Machine-learning estimates, not calculations

ML-r²SCAN+rVV10 gives the B2 PrMg(100)/cubic Co2MnSi(110) interface a work of separation of 3.11 J/m².